1. TlMgKI2Br2 (space group Pm, #6): ML-HSE06 hybrid DFT predicted band-gap energy 4.2 eV
2. Se5Bi3 (space group P63/mcm, #193), (11-20) surface plane: ML-r²SCAN+rVV10 surface formation energy 0.4 J/m2